tetragonal InBiLa2O (No. 123) by ML-r2SCAN+rVV10 => plasma frequency 3.48 eV
monoclinic Ta3LiO8 (No. 14) by ML-r2SCAN, quasi-harmonic to first order => mean linear thermal expansion coefficient at 300 K from r2SCAN 8.7 ppm/°C
Ba2In15Sn2 (R-3m) by ML-r2SCAN meta-GGA => bulk modulus B0 38.3 GPa
orthorhombic SnCuKTe2 (301) surface (No. 62) by ML-r2SCAN+rVV10 => IP 3.86 eV
Ca2Mg5Hg3Te10 (P3), Hg on Te's site by ML-DD-RSH-CAM (remark: further charges may be stable) => (+/0) CTL above the VBM 1.47 eV
orthorhombic ScZn3Sb3 (No. 38) by ML-r2SCAN+rVV10 => estimated electronic band gap 0.00 eV
I4/mcm Ta2Ni(110) on I-42d CuBS2(101) by ML-r2SCAN+rVV10 (remark: this method failed a lab check) => W_sep 3.31 J/m2
GaN(000-1)–La4Rh3 interface by ML-r2SCAN with HSE06 band edges (remark: this method failed a lab check) => Ec − EF at the interface 1.15 eV
tetragonal LaMgCoSi2Ag (No. 129), paired Mg-on-Si and Si-on-Mg antisites, charge: 0 by ML-r2SCAN meta-GGA => energy required to interchange two atoms on nearby lattice sites 1.30 eV
largely disordered PbNi on amorphous ZrO2 with 2 O/nm² between them by ML-r2SCAN meta-GGA (remark: a learned potential made the glass) => work of adhesion Wad for rigid separation 1.26 J/m2
orthorhombic Pt3Cu4Ca2O12 (No. 65), native O interstitial, in the growth environment that most promotes this defect by ML-r2SCAN with HSE06 band edges (remark: further charges may be stable) => ΔHf (EF = E_VBM + Eg/2) 1.87 eV
silicon scandium tantalum oxynitride glass (Sc/(Si+Sc+Ta) = 0.34, Ta/(Si+Sc+Ta) = 0.26, N/(N+O) = 0.12) by an ML model of a learned potential => density ρ 4.43 g/cc
VSi-terminated V3Si(001)/Ba(110) interface by ML-r2SCAN+rVV10 (remark: this method failed a lab check) => W_sep 1.90 J/m2
triclinic BeAg2SiO4 (No. 2) by ML-r2SCAN, quasi-harmonic to first order => mean linear thermal expansion coefficient at 300 K from r2SCAN 9.4 ppm/°C
triclinic Ir5Rh4Fe4 (No. 1) by ML-r2SCAN meta-GGA => bulk modulus B0 266 GPa
β-Al1.5In0.5O3/β-Al1.25In0.25Ga0.5O3 interface, pseudomorphic on β-Al0.75In0.5Ga0.75O3(−201) by an ML model of a dielectric-dependent hybrid + SOC (remark: this method failed a lab check) => CBM of β-Al1.25In0.25Ga0.5O3 relative to β-Al1.5In0.5O3 -0.31 eV
RhO2 on Ga2AsP(110) by ML-r2SCAN with HSE06 band edges (remark: this method failed a lab check) => Ec − EF at the interface 1.25 eV
rhombohedral Zr15YO12N13 (No. 146), temperature: 300 K by ML-r2SCAN meta-GGA => isotope-pure lattice thermal conductivity (LTC) 6.9 W/mK
monoclinic Er2GeO5 (No. 15), temperature: 300 K by ML-r2SCAN meta-GGA => isotope-pure lattice thermal conductivity (LTC) 2.97 W/mK
GaSb/GaAs0.125Sb0.875 interface, pseudomorphic on In0.75Ga0.25P(001) by ML-HSE06 + SOC (remark: this method failed a lab check) => VBM of GaSb relative to GaAs0.125Sb0.875 0.11 eV
monolayer InSe contacted by 1T-TaSe2 by ML-r2SCAN+rVV10 with HSE06 band edges (remark: this method failed a lab check) => Ec − EF at the interface 0.84 eV
trigonal Ga6MgLa2 (No. 156) by ML-r2SCAN meta-GGA => shear modulus of elasticity 43.4 GPa
Pbcn BiVO4(010) on P63/mmc La(0001) by ML-r2SCAN+rVV10 (remark: this method failed a lab check) => W_sep 2.96 J/m2
Sc0.69B0.22Hf0.09O1.545 glass by ML-r2SCAN+rVV10 (remark: a learned potential made the glass) => tensile modulus 125 GPa